Surrogate-model predictions

HfB$_2$ (11$\bar{2}$0) grown on GeSb$_2$Te$_4$ (0001)
functional: ML-estimated r2SCAN+rVV10
remark: this method failed a lab check: work of separation
separation work: 1.18 J/m^2

ScB$_{12}$ (100) grown on HoMg (110)
functional: ML-estimated r2SCAN+rVV10
separation work: 3.5 J/m^2

monoclinic MoO$_2$ (100) grown on ScPt (111)
functional: ML-estimated r2SCAN+rVV10
separation work: 2.2 J/m^2

MnPt (110) grown on Pt (100)
functional: ML-estimated r2SCAN+rVV10
separation work: 4.56 J/m^2

I4/m Zr5Te4(110) on P213 RuSi(110)
functional: ML-estimated r2SCAN+rVV10
remark: this method failed a lab check: work of separation
separation work: 1.54 J/m^2

Nb$_3$Al$_2$C (100) grown on Mo$_3$Si (100)
functional: ML-estimated r2SCAN+rVV10
separation work: 4.83 J/m^2

TaN (11$\bar{2}$0) [P$\bar{6}$m2] grown on SmRh (111)
functional: ML-estimated r2SCAN+rVV10
separation work: 3.66 J/m^2

TiGa$_3$ (101) grown on NaInSe$_2$ (11$\bar{2}$0)
functional: ML-estimated r2SCAN+rVV10
remark: this method failed a lab check: work of separation
separation work: 1.42 J/m^2

Pm-3m LaPb3(110) on Pm-3m Ni3Ge(110)
functional: ML-estimated r2SCAN+rVV10
separation work: 3.05 J/m^2

PrHg (110) grown on LaRu$_2$ (111)
functional: ML-estimated r2SCAN+rVV10
separation work: 2.37 J/m^2

C40-structured VSi$_2$ (11$\bar{2}$1) with a V (110) overlayer
functional: ML-estimated r2SCAN+rVV10
remark: this method has passed no lab check, and failed one on pairs that react
ideal work of separation (W$_{sep}$): 4.59 J/m^2

Cmcm Nb2B3(010) on Pnma NiSi(001)
functional: ML-estimated r2SCAN+rVV10
separation work: 3.97 J/m^2

LaS (100) grown on V (110)
functional: ML-estimated r2SCAN+rVV10
separation work: 2.12 J/m^2

Pm-3m TaIr3(111) on P-3m1 Ta2C(0001)
functional: ML-estimated r2SCAN+rVV10
separation work: 6.13 J/m^2

W$_2$C (010) grown on PrHg (111)
functional: ML-estimated r2SCAN+rVV10
separation work: 3.29 J/m^2

VNi$_3$ (001) grown on LaNi$_2$ (110)
functional: ML-estimated r2SCAN+rVV10
separation work: 3.82 J/m^2

AgLaOS (102) grown on cubic GeTe (100)
functional: ML-estimated r2SCAN+rVV10
separation work: 0.97 J/m^2

Ca(001) on Ga2O3(11−20) (corundum structure)
functional: ML-estimated r2SCAN+rVV10
remark: this method failed a lab check: a work of adhesion's change between two substrates
ideal work of separation (W$_{sep}$): 2.45 J/m^2

ZnSiN$_2$ (100) grown on MgAl$_2$C$_2$ (10$\bar{1}$1)
functional: ML-estimated r2SCAN+rVV10
separation work: 1.46 J/m^2

I4/mcm Ni2B(211) on Pm-3m YbIn(110)
functional: ML-estimated r2SCAN+rVV10
separation work: 3.15 J/m^2

δ-NbN (100) grown on Hf$_5$Ge$_3$ (10$\bar{1}$0)
functional: ML-estimated r2SCAN+rVV10
separation work: 3.37 J/m^2

ZrSiSe (001) grown on NbGa$_3$ (001)
functional: ML-estimated r2SCAN+rVV10
separation work: 1.53 J/m^2

Cu (110) grown on HfMo$_2$ (110)
functional: ML-estimated r2SCAN+rVV10
separation work: 3.85 J/m^2

P-3m1 Ti2O(0001) on I41md TaP(101)
functional: ML-estimated r2SCAN+rVV10
separation work: 4.64 J/m^2